Estimates from a network trained on simulations for possibly hypothetical materials:

- Al₂O₃-Ta₂O₅-SiO₂ glass (molar ratio 43.4:33.6:23): ML-r2SCAN+rVV10 (remark: a learned potential made the glass) formation energy relative to the pure elements -3.1 eV/atom
- La₀.₄₁Si₀.₃₄Hf₀.₂₅O₀.₇₇N₀.₆₈ glass: ML-r2SCAN+rVV10 (remark: a learned potential made the glass) formation energy relative to the pure elements -2.6 eV/atom
- ZrO₂-GeO₂-Y₂O₃ glass (molar ratio 48:37.7:14.3): ML-r2SCAN+rVV10 (remark: a learned potential made the glass) formation energy relative to the pure elements -3.1 eV/atom
- ZnO-SiO₂-WO₃-Ga₂O₃ glass (molar ratio 42.2:31.4:18.4:8.1): ML-r2SCAN+rVV10 (remark: a learned potential made the glass) formation energy relative to the pure elements -2.2 eV/atom